Estimated by a model fitted to DFT

compound, theory, ideal work of separation [J/m^2]
trichromium silicide (100) (Pm3̄n)/Mn₂Au (001) (I4/mmm) junction, ML-r²SCAN+rVV10, 4.53
ditantalum boride (101) (I4/mcm)/vanadium aluminum carbide (0001) (P6₃/mmc) junction, ML-r²SCAN+rVV10, 4.87